Neural-network predictions for possibly hypothetical materials (not first-principles results):

FeHf4C3P2 (P2_1/m) by ML-r²SCAN → ΔHf -1.0 eV atom⁻¹